{"compound": "orthorhombic CuGe2O2S", "space_group": "No. 63", "method": "ML-r2SCAN+rVV10", "estimated band gap [eV]": 0.00}
{"compound": "BaAl2Ge2", "space_group": "I4/mmm", "system": "(104) surface", "method": "ML-DFT-PBEsol", "surface energy γ [J m-2]": 0.64}
{"compound": "AgCd2YS4", "space_group": "P213", "system": "at 300 K", "method": "ML-DFT-r2SCAN", "isotopically pure κ_ph [W/(m·K)]": 0.91}
{"compound": "orthorhombic O5RaTi2", "space_group": "No. 62", "system": "(010)-oriented surface, from the bulk band edges", "method": "ML-DFT-r2SCAN", "ionization energy [eV]": 5.92}